Estimates, from a fitted model

Columns: ML-estimated low-frequency dielectric constant; ML-estimated bandgap [electronvolts]; ML-estimated coefficient of linear thermal expansion [10⁻⁶/K]; ML-estimated thermal conductivity [W m⁻¹ K⁻¹]
CsNdV2O7 (Pmc21): 11.9, 2.97, 10.0, 1.4
RbI0.9F0.1: 5.1, 5.76, 41.9, 1.1
Mn0.9Ba0.1Ga2Se4: 10.2, 2.53, 8.7, 1.9
NiAsFeO5: 10.3, 2.29, 8.2, 5.4
Ba3Mn0.99Cu0.01Nb2O9: 46.1, 2.47, 9.1, 2.2
ZnTi0.45Zr0.55S3: 33.1, 1.28, 12.1, 1.2
PbRe2SrO6: 41.3, 0.69, 8.8, 2.7
RuHfSr2O6: 21.6, 1.02, 7.5, 3.5